{"compound": "AlMnSi", "space_group": "P4/nmm, no. 129", "method": "ML-DFT (PBEsol)", "phonon-limited resistivity at 300 K [μΩ cm]": 49}
{"compound": "non-crystalline Ge₀.₄₃Sc₀.₂₈Y₀.₁₉Ti₀.₁O₀.₈₈₃N₀.₅₈₈", "method": "ML-r2SCAN meta-GGA", "remark": "a learned potential made the glass", "estimated gap with tail states [eV]": 2.6}
{"compound": "amorphous SiO₂/HfO₂ with a mixed-oxide dipole layer (75% Gd, 25% Sc)", "method": "ML-r2SCAN meta-GGA", "remark": "a learned potential made the glass; this method failed a lab check; the HfO2 is largely crystalline", "threshold shift [V]": -0.38}
{"compound": "In₀.₁₈₇₅Ga₀.₈₁₂₅As/GaP interface, pseudomorphic on Al₀.₅Ga₀.₅P(001)", "method": "ML-HSE06+SOC", "remark": "this method failed a lab check", "electron barrier from the first layer into the second [eV]": 0.3}
{"compound": "AuAgNpRb₂Se₄", "space_group": "P2₁, no. 4", "method": "ML-r2SCAN+rVV10", "electron effective mass [electron masses]": 9}
{"compound": "Ni₂Zn", "space_group": "P3̄m1, no. 164", "system": "(011̄1) surface", "method": "ML-r2SCAN meta-GGA", "surface energy [J/m²]": 1.7}
{"compound": "ZrB2", "space_group": "P6/mmm", "method": "ML-r2SCAN meta-GGA", "phonon-limited resistivity at 300 K [μΩ cm]": 6}
{"compound": "Sc₁₄Y₆Ca₂N₅", "space_group": "P3̄, no. 147", "method": "ML-r2SCAN meta-GGA", "bulk modulus [GPa]": 58}
{"compound": "NiDySi", "space_group": "Pnma, no. 62", "system": "(110) surface", "method": "ML-DFT (PBEsol)", "surface energy [J/m²]": 1.6}
{"compound": "RuAl (110)/MgTiO₃ (101̄4) interface", "method": "ML-r2SCAN+rVV10", "remark": "this method failed a lab check", "work of separation [J/m²]": 1.3}
{"compound": "WCa₂O₅", "space_group": "C2, no. 5", "system": "(111̄) surface", "method": "ML-r2SCAN meta-GGA", "ionization energy [eV]": 5.6}
{"compound": "Pnma CaMnO₃ (001)/I4̄2d CuInS₂ (110) heterojunction, fit 2", "method": "ML-r2SCAN+rVV10 with HSE06 band edges", "valence offset (film less substrate) [eV]": -1.7}
{"compound": "Al₁₁AgO₁₇", "space_group": "Ama2, no. 40", "system": "pair of Al_Ag and Ag_Al antisite defects, charge: 0", "method": "ML-r2SCAN meta-GGA", "energy to exchange two nearby atoms [eV]": 3.7}
{"compound": "stannite GaZn₂CuS₄", "system": "V_Cu", "method": "ML-r2SCAN with HSE06 band edges", "remark": "further charges may be stable", "transition level above valence band (0/-1) [eV]": 0.2}
{"compound": "NbCs₃Se₄", "space_group": "Pnma, no. 62", "method": "ML-HSE06 hybrid DFT", "estimated band gap [eV]": 3.0}
{"compound": "β-Al₀.₅In₀.₂₅Ga₁.₂₅O₃/β-Al₁.₅In₀.₅O₃ interface, pseudomorphic on β-AlGaO₃(2̄01)", "method": "an ML model of a dielectric-dependent hybrid+SOC", "remark": "this method failed a lab check", "electron barrier from the first layer into the second [eV]": 0.7}
{"compound": "magnesium pyrosulfate (MgS₂O₇)", "space_group": "P1̄, no. 2", "method": "ML-r2SCAN meta-GGA", "remark": "without LO-TO splitting", "highest zone-center phonon [cm⁻¹]": 1368}
{"compound": "SmHfTi4GeVO16", "space_group": "P2221", "system": "temperature: 300", "method": "ML-r2SCAN meta-GGA", "mean lattice thermal conductivity with one isotope of each element at 300 K by the Boltzmann equation in r2SCAN [W/(m K)]": 2.0}
{"compound": "crystalline Ta3ScN4 on amorphous Al2O3 with 2 O/nm² between them", "method": "ML-r2SCAN meta-GGA", "remark": "a learned potential made the glass", "unrelaxed work of separation [J/m²]": 2.5}
{"compound": "monolayer MoSSe (S side down) on Cu3Au(111)", "method": "ML-r2SCAN+rVV10 with HSE06 band edges", "remark": "this method failed a lab check", "electron barrier [eV]": 0.4}
{"compound": "IrRuIn₄Si₂", "space_group": "P6̄m2, no. 187", "method": "ML-r2SCAN meta-GGA", "formation energy [eV per atom]": -0.3}
{"compound": "Ba3V2O8", "space_group": "R-3m", "system": "interstitial H, in the growth that favours it most", "method": "ML-r2SCAN with HSE06 band edges", "remark": "further charges may be stable", "formation energy with Fermi level in mid gap [eV]": 0.5}
{"compound": "Zn₇Au₂Cu₂", "space_group": "C2/m, no. 12", "system": "V_Zn×, Zn-rich", "method": "ML-r2SCAN meta-GGA", "formation energy [eV]": 0.4}
{"compound": "BeRb₄As₂", "space_group": "R3̄m, no. 166", "system": "(011̄8) surface, from the bulk band edges", "method": "ML-HSE06 hybrid DFT", "ionization energy [eV]": 2.7}
{"compound": "monolayer GeS/Pt (100) interface", "method": "ML-r2SCAN+rVV10 with HSE06 band edges", "remark": "this method failed a lab check", "electron barrier [eV]": 1.0}
{"compound": "non-crystalline 75HfO₂–14.4La₂O₃–10.6Ta₂O₅ (mol%)", "method": "ML-r2SCAN+rVV10", "remark": "a learned potential made the glass", "density [g/cm³]": 8.4}
{"compound": "C₆H₈N₂O₄", "space_group": "P2₁/c, no. 14", "method": "ML-r2SCAN+rVV10", "electron effective mass [electron masses]": 4}
{"compound": "Cs3IF2", "space_group": "Immm", "system": "F on I's site, in the growth that favours it most", "method": "ML-r2SCAN with HSE06 band edges", "remark": "further charges may be stable", "formation energy with Fermi level in mid gap [eV]": 0.5}
{"compound": "Sn₄PdCo₂", "space_group": "R3̄m, no. 166", "method": "ML-r2SCAN meta-GGA", "estimated band gap [eV]": 0.0}
{"compound": "a-Hf₀.₉Sr₀.₁O₁.₁₆N₀.₅/monolayer WSe₂ insulator-semiconductor interface", "method": "ML-r2SCAN with hybrid band edges", "remark": "a learned potential made the glass; this method failed a lab check", "electron barrier [eV]": 1.7}
{"compound": "Sb₂OSeS", "space_group": "C2/m, no. 12", "method": "ML-DD-r2SCANH with spin-orbit coupling", "estimated band gap [eV]": 1.6}
{"compound": "Y₄PbTe₃", "space_group": "I4/mmm, no. 139", "method": "ML-r2SCAN+rVV10", "formation energy [eV per atom]": -1.4}